These calculated values have been blurred a little, so none is exact

approximate HSE06 gives the C_Ga-H_i complex in wurtzite GaN a neutral binding energy of 3.71 eV.